Surrogate-model predictions

Within ML-estimated HSE06, a nearest-neighbor pair of an extra, interstitial Ga atom and an extra, interstitial Fe atom in wurtzite GaN [P63mc] is found to have a binding energy (positive if they attract) (Fe_i(0) + Ga_i(+1) → Fe_i–Ga_i(+1)) of 0.83 eV.